Estimates, from a fitted model

# ML-estimated thermal conductivity [W/(cm K)]; ML-estimated melting temperature T_m [K]; ML-estimated thermal expansion coefficient [ppm/K]; ML-estimated average atomic volume [Å³]; ML-estimated highest optical phonon frequency [cm⁻¹]
CrCd₀.₀₀₄₈Mg₀.₀₀₁₂Se = 0.056 1509 7.7 18.15 246
TbF₀.₀₉₂H₀.₈₂₈I₂ = 0.0158 1063 23.3 28.5 807
PtGd₂BaSe₅ = 0.0099 1703 13.2 25.9 222
La₁₃Nd₃O₂₄ = 0.0215 2430 11.8 16.95 545
O2Sc = 0.113 2196 8.4 10.66 855
ferric iodide = 0.0111 619 28.2 35.6 214
Zn₀.₉₅Be₀.₀₅Se = 0.074 1673 8.2 22.3 360
RbY₀.₉₆In₀.₀₄F₄ (I4₁/a) = 0.0221 1195 18.9 16.78 448
Sc0.8Yb1.2Si2O7 = 0.0439 2172 4.0 12.14 1074
CuEuSO (P4/nmm) = 0.0254 1618 13.2 16.02 424
Y2ZnS4 = 0.0311 1766 8.4 23.6 359
Sm₀.₀₅Dy₀.₉₅Sb (Fm3̄m) = 0.102 2391 11.0 29.3 156
CuSbSe = 0.0244 853 9.9 24.3 232
AgNaTe = 0.0061 1060 28.7 25.6 159
Ga₆Zn₇Se₁₃S₃ = 0.0289 1400 8.9 22.9 343
GaSeCl (P2₁/c) = 0.0177 798 18.7 26.5 372
Na₀.₂₇Ag₈.₇₃SrC₆S₂BrO₁₀ (P2₁/c) = 0.0061 912 21.2 15.41 1372
AgK₃Te₂ = 0.0109 992 28.9 39.9 172
CaAlH2Cl3 = 0.0181 629 22.2 20.4 1315
YTlO2 = 0.0207 1683 13.6 16.89 473
B₀.₆₄Ga₀.₃₆As = 0.61 1485 5.4 16.55 674
In0.83Pb0.17 = 0.374 417 28.0 26.9 106
BiKSeO = 0.0089 1043 21.4 24.3 480
CdSiSb₂ = 0.0468 824 6.0 29.2 335